Formula; Space group; System; Theory; Result
InSSi; R-3m, #166; -; ML-r2SCAN+SOC; SOC-induced spin-splitting parameter α (conduction band) 0.000 eV Å
Au3RhGa; Cmcm; -; ML-r²SCAN; Fermi-level density of states g(EF) in the presence of SOC 0.36 per eV per atom
Hf7TiO16; I-4m2; -; ML-r²SCAN; vibrational Helmholtz free energy at 200 K 57 meV atom⁻¹
Ga2O6Ra3; P6_3/m, #176; at 300 K; ML-r2SCAN+U; 90% quantile of the κL-weighted phonon frequency distribution 159 cm-1
La4MnOSe6; P63mc; -; ML-HSE06; optical reflectivity at photon energies below Eg 0.21
Cr2CuGe; P2_1/m, #11; -; ML-r²SCAN; maximum spin moment within an atomic sphere 3.0 μ_B
(011) B2Hf3N surface; Immm, #71; -; ML-r²SCAN; direction-averaged surface stress (tensile positive) 0.9 N/m
AlGaRh2Sc4; R-3m, #166; -; ML-r²SCAN; stiffness coefficient c11 182 GPa
Ag2Br6MgSn; R3, #146; -; ML-r2SCAN+rVV10; energy of formation including the spin-orbit interaction -0.9 eV per atom
Ga3InPd2Sn4; P-4m2, #115; -; ML-r²SCAN; stiffness coefficient c11 91 GPa
Al3Hf4Mo2; C2/m, #12; -; ML-r²SCAN; T_lum (film thickness 10 nm) 20 %
Fr2KTbCl6; C2; -; ML-r2SCAN+rVV10; Poisson's ratio 0.32
Cu2O4Zn; R3m, #160; -; ML-r²SCAN; stiffness coefficient c12 138 GPa
bcc Cr(111) on a chalcopyrite AgGaTe2(101) substrate; -; -; ML-r2SCAN+rVV10; interfacial dipole energy -0.9 eV
FeMn2O6Ru; R3, #146; -; ML-r2SCAN+U; predicted hydrostatic deformation potential of the lowest direct gap (dE/d ln V) 0.9 eV
P63/mmc WS2(0001) on I-42d CuGaTe2(103); -; -; ML-r2SCAN+rVV10; interfacial dipole energy 0.0 eV